Estimates, from a fitted model

ML-estimated band gap [eV]:
BiSiO3 3.26
Mg0.34Zn0.66O 4.01
Rb6Al3In3SiTe14 1.63
Rb2MgH4 4.72
Na2La2Ge3Te2Se8 1.75
Ge0.02Pb0.98Se 0.23
Sn0.79Ca0.21Se 0.76
ZnTb2Se4 1.84
Ca3PBr3 3.17
RbAgSiTe3 1.33
SrS0.75Te0.25 3.85
CsBiTe2 0.54
Ga4HgAs4O 0.91
NaSn2SbS6 1.82
InAs0.89Sb0.11 (F-43m) 0.30
ordered KTe0.5Se1.5 1.79
Cs2H2SeO5 (P21) 5.31
BaTi(PO4)2 3.44
MgCrS4 1.54
Ni0.98Fe0.02O 3.73
RbAsBaS4 (P212121) 2.90
NiBr1.96Cl0.04 2.86
NbSBr3 1.56
CrSe1.4S0.6 0.88